Calculated results with some random noise added

β-Ga2O3, Ca_Ga substitutional defect and a single O vacancy side by side; approximate HSE06; transition level below conduction band (+2/+1): 3.7 eV
bixbyite In2O3 in Ia-3, W at a site normally held by In with a single Sn atom replacing In as its nearest neighbour; approximate HSE06; binding energy with pair and constituents neutral: -1.29 eV
corundum (Al2O3), Ga_Al-H_i pair; approximate HSE06 (remark: some electrons of Ga_Al–H_i(-2) may be the host's own); energy lowering upon pairing, Ga_Al(-1) + H_i(-1) → Ga_Al–H_i(-2): -0.2 eV
o-HfO2 in Pca21, Ta on Hf's site next to Zr on Hf's site; approximate HSE06; -1/-3 level, VBM-referenced: 5.41 eV
hexagonal La2O3, Mn on interstitial sites carrying total charge +3, unpaired electrons: 4; approximate HSE06 (remark: The lowest form's or the saddle's largest moves, in the smaller cell and then in HSE06, add up to over 0.8 Å, so HSE06's value is less sure); migration barrier (within the (0 0 1) plane): 1.2 eV
HfSiO4 in I41/amd, Cu migration by the interstitial mechanism, zircon-type, charge +2, unpaired electrons: 1; approximate r2SCAN; hopping barrier for long-range diffusion (along [0 0 1]): 0.25 eV
silicon, nearest-neighbour configuration of interstitial Ni and In occupying one Si site; approximate HSE06; binding energy associated with In_Si(0) + Ni_i(0) + h⁺ → In_Si–Ni_i(+1): 0.52 eV
rhombohedral LaAlO3 in R-3c, Hf substituting for Al and a single Sr atom replacing La side by side; approximate HSE06; position of the +2/+1 level above the VBM: -0.44 eV